A fitted model's guesses for known or invented materials (not simulated directly):

According to ML-r²SCAN+U, the Fe2O15P4Si(001) surface [P-1] has an ionization energy of 8.0 eV. At the ML-DFT (r2SCAN) level, the GaNaTe2(100) surface [I4/mcm] shows an ionization energy of 5.7 eV. At the ML-r²SCAN+rVV10 level, the BrSbTe(021) surface [Pmmn] shows an ionization energy of 5.5 eV. At the ML-DFT (r2SCAN) level, the Na3O8P2Sc(001) surface [P-1] shows an ionization energy of 6.2 eV. According to ML-r²SCAN+rVV10, the F8Se(310) surface [C2/m] has an ionization energy of 9.9 eV. At the ML-DFT (r2SCAN) level, the CsCu3S2(01-11) surface [P-3m1] shows an ionization energy of 4.0 eV. According to ML-DFT (r2SCAN), the K7O12V(11-1) surface [C2/c] has an ionization energy of 3.3 eV. According to ML-r²SCAN+rVV10, the In2MgN4Sn(110) surface [Pc] has an ionization energy of 5.2 eV. According to ML-DFT (r2SCAN), the Ca2Mg7O21P4Sr2(210) surface [P213] has an ionization energy of 5.2 eV. According to ML-r²SCAN+rVV10, the LiSe2Y(001) surface [P2/m] has an ionization energy of 4.9 eV. At the ML-DFT (r2SCAN) level, the CaCsCuH4(100) surface [P21/m] shows an ionization energy of 3.1 eV. At the ML-DFT (r2SCAN) level, the (11-20) surface plane of gallium antimonide (GaSb) [P63mc] shows an ionization energy of 4.7 eV. At the ML-r²SCAN+rVV10 level, the (010) surface plane of potassium silanide (KSiH3) [Pnma] shows an ionization energy of 4.2 eV. According to ML-DFT (PBEsol), the Gd2Hf2Ni2O9(001) surface [Fddd] has an ionization energy of 5.2 eV. According to ML-DFT (r2SCAN), the Au4Ge2O5(111) surface [Pnna] has an ionization energy of 6.0 eV. According to ML-DFT (r2SCAN), the (201) surface plane of lutetium molybdate (Lu2Mo3O12) [P-421m] has an ionization energy of 7.6 eV. At the ML-DFT (r2SCAN) level, the BiGaO3(010) surface [Cmc21] shows an ionization energy of 5.9 eV. According to ML-DFT (r2SCAN), the Ga2IrO12Sb5(100) surface [P-1] has an ionization energy of 4.6 eV. At the ML-r²SCAN+rVV10 level, the Li4S5Zn3(111) surface [I-4m2] shows an ionization energy of 5.5 eV. At the ML-DFT (r2SCAN) level, the As15N14O8(211) surface [P42/n] shows an ionization energy of 6.1 eV. According to ML-DFT (r2SCAN), the (110) surface of Y2MoO7 [P21212] has an ionization energy of 6.4 eV. At the ML-r²SCAN+rVV10 level, the Cs2Te2Zn(112) surface [P-4m2] shows an ionization energy of 3.7 eV. At the ML-r²SCAN+rVV10 level, the C6H13N3O2S(010) surface [P-1] shows an ionization energy of 5.2 eV. At the ML-r²SCAN+U level, the BaNd2O4(001) surface [C2/m] (remark: 4f levels left out) shows an ionization energy of 5.0 eV. According to ML-DFT (r2SCAN), the MgNa2O2(110) surface [I4/mmm] has an ionization energy of 4.1 eV. At the ML-r²SCAN+rVV10 level, the betaII-lithium zinc silicate(010) surface shows an ionization energy of 6.2 eV. At the ML-DFT (r2SCAN) level, the CoO3Sb(0001) surface [R-3] shows an ionization energy of 4.9 eV. At the ML-DFT (r2SCAN) level, the (111) surface of LiSb3O8 [Cmmm] shows an ionization energy of 7.5 eV. At the ML-r²SCAN+rVV10 level, the BrClP(120) surface [Cmcm] shows an ionization energy of 5.8 eV. At the ML-DFT (r2SCAN) level, the Al12NiO24Sr7Te2(11-20) surface [R3m] shows an ionization energy of 3.8 eV. According to ML-DFT (r2SCAN), the BInSe4Zn2(102) surface [I-42m] has an ionization energy of 5.3 eV. According to ML-DFT (r2SCAN), the Ag2HO14P4Rb3(100) surface [P-1] has an ionization energy of 5.8 eV.